Ni7SbTe (space group P4mm), neutral vacant Te site, Te-rich by ML-r2SCAN+rVV10 => formation energy before geometry optimization 2.3 eV
Cr3Y4O10 (space group Cmce), neutral vacant Cr site, Cr-rich by ML-r2SCAN+U => formation energy before geometry optimization 5 eV
HfAg2GeO5 (space group P-31m), neutral vacant Hf site, Hf-rich by ML-r²SCAN => formation energy before geometry optimization 17 eV
ordered HfGe0.25Si0.75 (space group P21/m), neutral vacant Ge site, Ge-rich by ML-r²SCAN => formation energy before geometry optimization 2.8 eV
magnesium tantalate (MgTa2O6) (space group P21/c), neutral vacant Ta site, Ta-rich by ML-r²SCAN => formation energy before geometry optimization 20 eV
Ti3B5C (space group P-62m), neutral vacant Ti site, Ti-rich by ML-r²SCAN => formation energy before geometry optimization 5.1 eV
Co2Cs2O5 (space group Cmcm), neutral vacant O site, O-rich by ML-r²SCAN => formation energy before geometry optimization 2.0 eV
Ga4BW3C2 (space group P63/mmc), neutral vacant C site, C-rich by ML-r²SCAN => formation energy before geometry optimization 0.7 eV
B3PtIn3Sn2 (space group P-62m), neutral vacant B site, B-rich by ML-r²SCAN => formation energy before geometry optimization 0.8 eV
InAg2La (space group Fm-3m), neutral vacant Ag site, Ag-rich by ML-r²SCAN => formation energy before geometry optimization 0.6 eV
IrPd (space group Pmma), neutral vacant Pd site, Pd-rich by ML-r²SCAN => formation energy before geometry optimization 1.4 eV
InCo3 (space group P6322), neutral vacant Co site, Co-rich by ML-r²SCAN => formation energy before geometry optimization 0.9 eV
lanthanum orthoantimonate (LaSbO4) (space group P21/c), neutral vacant O site, O-rich by ML-r²SCAN => formation energy before geometry optimization 4.2 eV
AlGaRb2O4 (space group P-3m1), neutral vacant Rb site, Rb-rich by ML-r²SCAN => formation energy before geometry optimization 4.3 eV
RuCuF6 (space group P-1), neutral vacant Cu site, Cu-rich by ML-r²SCAN => formation energy before geometry optimization 4.5 eV
Sn3CuY3 (space group C2/m), neutral vacant Sn site, Sn-rich by ML-r²SCAN => formation energy before geometry optimization 2.3 eV
Os2NaO6 (space group Fd-3m), neutral vacant O site, O-rich by ML-r²SCAN => formation energy before geometry optimization 3.8 eV
BaCaTi2O6 (space group I4mm), neutral Ca vacancy, Ca-rich by ML-r²SCAN => formation energy before geometry optimization 11 eV
YPt (space group Cmcm), neutral Pt vacancy, Pt-rich by ML-r²SCAN => formation energy before geometry optimization 2.7 eV
ScRhZn5 (space group P4/mmm), neutral Zn vacancy, Zn-rich by ML-r²SCAN => formation energy before geometry optimization 1.3 eV
CaGeSi (space group R-3m), neutral vacant Ge site, Ge-rich by ML-r²SCAN => formation energy before geometry optimization 2.4 eV
GeV2O7 (space group P63/m), neutral vacant Ge site, Ge-rich by ML-r²SCAN => formation energy before geometry optimization 13 eV
Co2C (space group I4/mcm), neutral C vacancy, C-rich by ML-r²SCAN => formation energy before geometry optimization 0.6 eV
Y13N15 (space group Cmmm), neutral N vacancy, N-rich by ML-r²SCAN => formation energy before geometry optimization 1.1 eV